These calculated values have been blurred a little, so none is exact

Within approximate hybrid DFT (HSE06), a nearest-neighbor P_Si–O_i pair in beta-silicon nitride (remark: the host may rearrange around P_Si–O_i(-3); the host may rearrange around O_i(-2)) is found to have a binding energy (positive if they attract) (P_Si(-1) + O_i(-2) → P_Si–O_i(-3)) of 0.6 eV.

Within approximate DFT (r2SCAN), interstitial manganese (Mn_i) diffusion in 3C-silicon carbide (+2 charge state, unpaired electrons: 5) is found to have a migration barrier (in all three dimensions) of 2.91 eV.

Within approximate hybrid DFT (HSE06), a nearest-neighbor Hf_Al–Si_Al pair in θ-aluminium oxide (No. 12) is found to have a binding energy (positive if they attract) (between neutral defects) of 1.59 eV.

Within approximate hybrid DFT (HSE06), Mn on Ga's site next to Sn on Ga's site in wurtzite GaN (P63mc) is found to have a binding energy (positive if they attract) (Fermi level at the conduction band's bottom) of 0.68 eV.

Within approximate hybrid DFT (HSE06), a nearest-neighbor Ti_Hf–Y_Zr pair in monoclinic ordered Hf0.5Zr0.5O2 (No. 7) (an ordered alloy) is found to have a transition level above valence band (-1/-2) of 3.41 eV.

Within approximate hybrid DFT (HSE06), a nearest-neighbor S_O–v_O pair in α-quartz silicon dioxide (No. 154) is found to have a transition level below conduction band (0/-1) of -0.01 eV.

Interstitial iron (Fe_i) diffusion in diamond-cubic silicon (neutral, unpaired electrons: 2) was studied in approximate DFT (r2SCAN), where its migration barrier (in all three dimensions) equals 0.82 eV.

Interstitial molybdenum (Mo_i) diffusion in β-gallia (+2 charge state, unpaired electrons: 2) was studied in approximate DFT (r2SCAN) (remark: In r2SCAN a form with the displaced host atom further from the guest, or the host further rearranged, lies up to 0.3 eV below the lowest compact form), where its migration barrier (along [0 1 0]) equals 1.77 eV.

Within approximate hybrid DFT (HSE06), a nearest-neighbor C_N–C_N pair in hexagonal boron nitride is found to have a binding energy (positive if they attract) (C_N(0) + C_N(0) → C_N–C_N(0)) of -0.09 eV.

A nearest-neighbor S_C–C_i pair in diamond (carbon) was studied in approximate hybrid DFT (HSE06) (remark: the host may rearrange around S_C–C_i(-1)), where its binding energy (positive if they attract) (S_C(0) + C_i(-1) → S_C–C_i(-1)) equals 6.13 eV.

Within approximate hybrid DFT (HSE06), a nearest-neighbor F_S–v_Mo pair in 2H-molybdenum(IV) sulfide (No. 194) is found to have a binding energy (positive if they attract) (between neutral defects) of 2.8 eV.

W on Hf's site next to interstitial O in monoclinic HfO2 (P21/c) was studied in approximate hybrid DFT (HSE06) (remark: W_Hf–O_i(-2) is lower with its parts further apart), where its transition level below conduction band (-1/-2) equals 0.84 eV.